Properties predicted by machine learning for materials that may not exist.

[ML-r²SCAN shifted to the HSE06 gap] La2Ti3O9 (P2/m): birefringence at long wavelengths = 0.06
[ML-r²SCAN+rVV10 shifted to the HSE06 gap] PbS2 (Pnnm): birefringence at long wavelengths = 0.5